Estimated by a model fitted to DFT

Calculations on Im-3m Ta(111) on Pnma Cr3C(010) with ML-r²SCAN+rVV10 yield a work of interfacial separation of 5.85 J/m^2.
Calculations on a P2$_1$/c Ca$_3$WO$_6$ (001)/I$\bar{4}$2d CuGaS$_2$ (101) stack with ML-r²SCAN+rVV10 yield a work of interfacial separation of 1.24 J/m^2.
With ML-r²SCAN+rVV10, we obtain for Cmcm ScGe2(010) on R3m MoS2(0001) (remark: this method failed a lab check: work of separation) a work of interfacial separation of 1.2 J/m^2.
With ML-r²SCAN+rVV10, we obtain for a P6$_3$/mmc Ti$_2$GaN (0001)/Fm$\bar{3}$m Co$_2$MnSi (111) stack a work of interfacial separation of 4.89 J/m^2.
Calculations on a Fm$\bar{3}$m DyH$_2$ (111)/Cmcm ZrGe$_2$ (010) stack with ML-r²SCAN+rVV10 yield a work of interfacial separation of 2.34 J/m^2.
Calculations on a Pm$\bar{3}$m ScAl$_3$ (100)/Fm$\bar{3}$m ScAs (100) stack with ML-r²SCAN+rVV10 yield a work of interfacial separation of 1.35 J/m^2.
With ML-r²SCAN+rVV10, we obtain for a Fm$\bar{3}$m Cu (100)/Cmc2$_1$ Zn$_2$PN$_3$ (100) stack (remark: this method failed a lab check: work of separation) a work of interfacial separation of 1.63 J/m^2.
With ML-r²SCAN+rVV10, we obtain for a Fd$\bar{3}$m LaRu$_2$ (100)/Pm$\bar{3}$m CsAu (110) stack (remark: this method failed a lab check: work of separation) a work of interfacial separation of 1.26 J/m^2.